Read every value below as a machine-learned estimate of what the stated method would give, not as a calculation or measurement. Some random noise has been added.

In ML-estimated HSE06, the pair binding energy associated with a pair of adjacent defects in single-layer molybdenum diselenide comprising iron substituting for Mo and oxygen substituting for Se (remark: all defects neutral) is -0.12 eV.
For the oxygen-silver pair (O_Ge–Agᵢ) in zinc-blende SiGe (F-43m, ordered alloy phase), we find the ML-estimated HSE06 E_bind (neutral defects, positive if bound) to be 2.10 eV.
The ML-estimated HSE06 data give the cluster binding energy (isolated neutral vacancy and dopants minus the neutral cluster) for a dopant-vacancy complex of composition MgBe2V in diamond cubic Si (Fd-3m, no. 227) as 5.2 eV.
Here the complex binding energy (energy released on pairing) for neutral pair from neutral constituents for Bi on Si's site next to interstitial Zn in zinc-blende SiGe (F-43m, an ordered alloy) is given by ML-estimated HSE06 as 0.3 eV.
The ML-estimated r2SCAN+rVV10 relaxed work of adhesion for gold (111) deposited over chlorine at 0.57 monolayer coverage on B-type pentoxide-structured niobium pentoxide (111) (remark: this method failed a lab check: a work of adhesion's change between two substrates) is 0.3 J/m2.
For a film of antimony (0001) on rock salt-structured sodium chloride (001) with an amount of chlorine equivalent to 1.57 ML at the interface (remark: this method failed a lab check: a work of adhesion's change between two substrates), we find the ML-estimated r2SCAN+rVV10 work of separation to be 0.22 J/m2.
The ML-estimated r²SCAN result for the work of separation (relaxed, with the impurity staying on whichever surface gives the lower energy) of calcium (111)/Al-terminated 211 MAX-structured Ti2AlC (0001) with 7.2 atoms of boron per square nanometre between film and substrate (remark: not checked against measurements) is 1.8 J/m2.
Estimated pair binding energy (energy cost of separating the pair) for neutral defects for N(O)-As(Ce) in ceria (CeO2) (ML-estimated HSE06): 2.1 eV.
The ML-estimated HSE06 value of the complex binding energy (energy cost of separating the pair) for neutral pair from neutral constituents for the Mo(i)-Ba(B) associate in zinc-blende boron nitride is about 4.8 eV.
For reference, the ML-estimated HSE06 E_bind (energy released on pairing) for neutral pair from neutral constituents for a defect pair of tungsten replacing germanium and a copper interstitial (W_Ge–Cuᵢ) in zinc-blende Si₀.₅Ge₀.₅ (atomically ordered alloy) is 2.5 eV.
In this work, the segregation energy (dopant energy at the best interface site minus that inside the semiconductor) for gallium occupying one Si site at the interface of Ga0.9Al0.1O1.5 on silicon (001) (remark: an idealized interface; a learned potential made the glass) at the ML-estimated r²SCAN level is 0.2 eV.
The ML-estimated r²SCAN value of the bulk-to-interface transfer energy (dopant energy at the best interface site minus that in the semiconductor) for arsenic at a site normally held by Si at the boundary between silicon (110) and a film of lutetium (remark: an idealized interface) is -1.7 eV.
[ML-estimated HSE06] The complex binding energy (positive if bound) for neutral defects for Pd in an interstitial position next to a substitutional S dopant in diamond-cubic Ge is 1.4 eV.
Modelling a single manganese interstitial placed at the Rh2Ge (Co2Si type)-on-SiGe (001) interface (remark: an idealized interface) with ML-estimated r²SCAN, one finds that the segregation energy (minimum dopant energy over interface sites minus its energy within the semiconductor) is about -2.1 eV.
In ML-estimated HSE06, the trap binding energy (last interstitial only, all species neutral, positive if trapped) associated with a vacancy whose nearest neighbours include two Be in germanium after capturing the platinum interstitial is 3.6 eV.
Method: ML-estimated HSE06; property: complex binding energy (energy cost of separating the pair) for neutral defects; structure: Pd on Ge's site next to interstitial Cr in zinc-blende SiGe (F-43m, an ordered alloy); value: 1.9 eV.
